{"compound": "AlCa6N5", "space_group": "#193", "system": "V_Al migration, ion charge: 2, path: the easiest", "method": "ML-HSE06 on a learned potential's paths", "E_m [eV]": 1.92}